{"compound": "Ag₀.₅K₀.₅NbO₃/KNb₀.₅Ta₀.₅O₃ heterostructure grown on NdGaO₃(001)", "method": "an ML model of a dielectric-dependent hybrid + spin-orbit coupling", "remark": "this method failed a lab check", "valence-band edge of K₀.₅Ag₀.₅NbO₃ above that of KTa₀.₅Nb₀.₅O₃ [eV]": 0.72}